formula; space group; system; method; remark; result
BaMnCl4; F222; -; ML-r2SCAN shifted to the HSE06 gap; -; direct-transition absorption coefficient α(589 nm) 0.0 per μm
hexagonal WS₂ (tungsten(IV) sulfide); P6₃/mmc, No. 194; P at the S position (P_S), growth conditions giving the lowest defect formation energy; ML-r2SCAN+rVV10 with HSE06 band edges; further charges may be stable; charge-state 0 formation energy (EF at the VB maximum) 1.21 eV
Yb4LaPd; F-43m; -; ML-r²SCAN; -; elastic anisotropy (universal index) 0.193
orthorhombic SrCa₂ZnS₄ (strontium calcium zinc sulfide); Cmcm, No. 63; -; ML-HSE; -; electronic polarizability 24.2 Å³ per formula unit